# Neural-network predictions for known or invented materials (not first-principles results)

At the ML-r2SCAN level, La2SiO4(CO3) (P-1) shows a hole mass of 3.9 m_e.
According to ML-r2SCAN, K7Ir2SCl14F5 (Cm) has a hole mass of 10.4 m_e.
According to ML-r²SCAN+rVV10, Na2Mg3F8 (Cmcm) has a hole mass of 10.2 m_e.
According to ML-r²SCAN+rVV10, Li2SrThSe4 (P2/m) has a hole mass of 1.13 m_e.
At the ML-r²SCAN+rVV10 level, C4H4O3N2 (P-1) shows a hole mass of 6.3 m_e.
According to ML-r²SCAN+U, Sr2VO(AsO4)2 (Cc) has a hole mass of 9.9 m_e.
At the ML-r²SCAN+rVV10 level, C20H18F4N2SnO6 (P-1) shows a hole mass of 13.2 m_e.
According to ML-r2SCAN, Cs2K4Pd3C6 (C2/m) has a hole mass of 1.38 m_e.
According to ML-r²SCAN+U, Mg2CrSnO6 (P63) has a hole mass of 5.5 m_e.
At the ML-r²SCAN+rVV10 level, Zn2InPS2 (P3m1) shows a hole mass of 0.62 m_e.
At the ML-r²SCAN+rVV10 level, Cu2Mn2WTe6 (P-421m) shows a hole mass of 1.04 m_e.
At the ML-r²SCAN+U level, Mg3Sc2Ta3InO15 (P1) shows a hole mass of 5.9 m_e.
According to ML-r²SCAN+U, Cu2W3O8 (Pn-3m) has a hole mass of 4.0 m_e.
At the ML-r²SCAN+U level, V3O3Cl2F (I4/m) shows a hole mass of 7.3 m_e.
At the ML-r2SCAN level, GdAsO3 (Pnma) shows a hole mass of 1.52 m_e.
According to ML-r²SCAN+rVV10, FrK2BAs2 (C2/c) has a hole mass of 1.38 m_e.